Estimates from a network trained on simulations for real and hypothetical materials (not simulated directly):

Calculations on the calcium copper hafnium selenide Ca<sub>2</sub>CuHfSe<sub>5</sub> in Cmc2<sub>1</sub>, No. 36 with ML-r2SCAN meta-GGA yield a ρ × λ (best axis) of 25.0 ×10⁻¹⁶ Ω m².
With ML-r2SCAN meta-GGA, we obtain for the europium iridium boride EuIr<sub>4</sub>B<sub>4</sub> in P4<sub>2</sub>/n, No. 86 a ρ × λ (best axis) of 19.2 ×10⁻¹⁶ Ω m².
Calculations on Sr<sub>2</sub>RuPtIn<sub>4</sub> intermetallic in Amm2, No. 38 with ML-r2SCAN meta-GGA yield a ρ × λ (best axis) of 14.4 ×10⁻¹⁶ Ω m².
Calculations on Rh2AlGe in P4/mmm with ML-r2SCAN meta-GGA yield a ρ × λ (best axis) of 9.3 ×10⁻¹⁶ Ω m².
With ML-r2SCAN meta-GGA, we obtain for Y<sub>2</sub>Sc<sub>4</sub>PdRh<sub>2</sub>Au<sub>2</sub> in R-3m, No. 166 a ρ × λ (best axis) of 16.0 ×10⁻¹⁶ Ω m².
With ML-r2SCAN meta-GGA, we obtain for La<sub>3</sub>Co<sub>4</sub>As<sub>5</sub>P<sub>3</sub> in Immm, No. 71 a ρ × λ (best axis) of 21.4 ×10⁻¹⁶ Ω m².
Calculations on Y3Rh2Ga7 in Cmmm with ML-r2SCAN meta-GGA yield a ρ × λ (best axis) of 11.7 ×10⁻¹⁶ Ω m².
Calculations on Sr<sub>3</sub>RuPd intermetallic in P-1, No. 2 with ML-r2SCAN meta-GGA yield a ρ × λ (best axis) of 28.6 ×10⁻¹⁶ Ω m².
Calculations on MnPt<sub>8</sub>Cu<sub>2</sub> intermetallic in C2/m, No. 12 with ML-r2SCAN meta-GGA yield a ρ × λ (best axis) of 14.1 ×10⁻¹⁶ Ω m².
With ML-r2SCAN+U+rVV10, we obtain for the silver rhodium bromide Ag<sub>2</sub>RhBr<sub>4</sub> in I4/mmm, No. 139 a ρ × λ (best axis) of 23.8 ×10⁻¹⁶ Ω m².
With ML-r2SCAN meta-GGA, we obtain for Gd<sub>12</sub>Nb<sub>4</sub>In<sub>3</sub>C<sub>8</sub>S<sub>5</sub> in P-6m2, No. 187 a ρ × λ (best axis) of 30.7 ×10⁻¹⁶ Ω m².
With ML-r2SCAN meta-GGA, we obtain for La<sub>3</sub>Zr<sub>2</sub> intermetallic in P4/mbm, No. 127 a ρ × λ (best axis) of 13.9 ×10⁻¹⁶ Ω m².